# ML estimates for possibly hypothetical materials (not simulated directly)

## Lu3ZrPPdRu (Imm2)
ML-r²SCAN results
estimated band gap: 0.00 eV